{"formula": "PdSn3/AlGaAs2(110) contact", "xc": "ML-r²SCAN with HSE06 band edges", "remark": "this method failed a lab check", "n-type SBH [eV]": 1.04}
{"formula": "amorphous Hf72Nb12La10Al6 oxide", "xc": "ML-DFT-r2SCAN", "remark": "a learned potential made the glass", "εs": 19.9}
{"formula": "monolayer GeS contacted by NiAl(110)", "xc": "ML-r²SCAN+rVV10 with HSE06 band edges", "remark": "this method failed a lab check", "n-type SBH [eV]": 1.15}
{"formula": "ScHf5N4(100) surface", "sg": "I4/m, no. 87", "xc": "ML-DFT-r2SCAN", "specific surface energy [J/m^2]": 2.12}
{"formula": "AlGaAs (Al content 6.25%)/Ge interface on a (110) Cd0.625Mg0.375S substrate", "xc": "ML-HSE06 + SOC", "remark": "this method failed a lab check", "valence band offset Ev(first layer) − Ev(second layer) [eV]": -0.64}
{"formula": "CsScC2O6", "sg": "C2/m, no. 12", "xc": "ML-DFT-r2SCAN", "hole effective mass mp* [mₑ]": 4.3}
{"formula": "CaLa2CoO5", "sg": "Pnma", "case": "at 300 K", "xc": "ML-DFT-r2SCAN", "isotopically pure κph [W m-1 K-1]": 2.18}
{"formula": "TcLaNa2N4(110) surface", "sg": "Pmn21, no. 31", "case": "from the bulk band edges", "xc": "ML-DFT-HSE06", "VBM depth below vacuum [eV]": 3.92}